| compound | space group | case | theory | result |
|---|---|---|---|---|
| Si10H8F5O4Re | P-1 | - | ML-HSE06 | predicted E_g^dir 3.21 eV |
| BeZn4Se5 | I-4 | at T = 300 K | ML-r2SCAN+rVV10 | wave-like tunneling share of κ_L in percent 1.0 |
| Rh4Zn2Si3 | Cmce | - | ML-r²SCAN | worst-axis ρ_0λ 28.7 ×10⁻¹⁶ Ω m² |
| CdPbRb2F6 | Fm-3m | - | ML-r2SCAN + SOC | conduction-electron spin splitting 0.0 meV |